The following values are all machine-learning estimates of the named functional's results, rather than calculations or measurements. Some random noise has been added.

Note that the ML-estimated HSE06 defect-pair binding energy (all species neutral, positive for attraction) for the Cr_i defect in the first coordination shell of Bi substituting for O in wurtzite ZnO is 2.2 eV.
ML-estimated HSE06 puts the binding energy (energy released when two neutral defects form a neutral pair) for vanadium substituting for La and Pt on the La sublattice on neighbouring sites in La2O3 (P-3m1) at about 1.5 eV.
Turning to interstitial Ti adjacent to one Hf atom in place of a host Ga atom in GaP (F-43m), the ML-estimated HSE06 pair stabilization energy (energy saved by combining two neutral defects into a neutral complex) amounts to about 1.0 eV.
ML-estimated HSE06 puts the defect-pair binding energy for a single Ni interstitial with H on the O sublattice as its nearest neighbour in BeO (P63mc) (remark: all defects neutral) at 5.7 eV.
The table lists the ML-estimated HSE06 pairwise binding energy for a defect pair in wurtzite AlN with the Fe_i defect next to interstitial Ta (remark: all defects neutral) as 1.18 eV.
For the nearest-neighbour pair of Bi substituting for O and Ca on the Zr sublattice in monoclinic ZrO2 (remark: all defects neutral), we find the ML-estimated HSE06 binding energy to be 2.6 eV.
